Machine-learned estimates follow: all values approximate what the named method would give, and none is a calculation or measurement. Some random noise has been added.

We consider an extra W atom between lattice sites at an interface site in the Ca (fcc)/SiGe(100) stack (remark: an idealized interface), for which the ML-predicted r²SCAN segregation energy (final minus initial energy as the dopant leaves the semiconductor interior for the best interface site) is -1.0 eV.
Within the ML-predicted r²SCAN approximation, the segregation energy per dopant atom for Au at an interstitial site placed at the V2B3-on-Si(100) interface (remark: an idealized interface) takes the value -2.46 eV.
For substitutional Be at the LuSi/SiGe(100) interface (remark: an idealized interface), we find the ML-predicted r²SCAN segregation energy per dopant atom to be -1.50 eV.
For the segregation energy per atom (most stable interface position minus a position inside the semiconductor) for the Al-on-Ge substitution at the boundary between Ge(110) and a film of Tl (remark: an idealized interface), the ML-predicted r²SCAN value is -0.3 eV.
Checked the ML-predicted r²SCAN segregation energy (energy change on moving the dopant from inside the semiconductor to its most stable interface site) for Al occupying one Ge site sitting between the Yb film and the Ge(110) surface (remark: an idealized interface) and got -1.4 eV.
The short answer is that the ML-predicted r²SCAN segregation energy (best interface site versus semiconductor bulk, negative values favour pile-up) for Sn on the Si sublattice sitting between the a-Si0.7Ge0.3O2 film and the Si(100) surface (remark: an idealized interface; a learned potential made the glass) is -0.2 eV.
Question: For substitutional Te on the Si site at the buried interface of ZrGe2-covered SiGe(110) (remark: an idealized interface), what is the solute segregation energy (energy with the dopant at its preferred interface site less that with it in the semiconductor) in ML-predicted r²SCAN? Answer: about -2.1 eV.
